Estimated by a model fitted to DFT

Q: What does surrogate r2SCAN give for Ta(i)^+1 in SiC (4H)?
A: The diffusion barrier is 2.31 eV.

Q: What does ML-HSE06 give for one Re atom in place of a host Hf atom and a single Lu atom replacing Hf on neighbouring sites in monoclinic HfO2 in P21/c?
A: The binding energy of the complex formed via Lu_Hf(-1) + Re_Hf(+1) → Lu_Hf–Re_Hf(0) is 0.31 eV.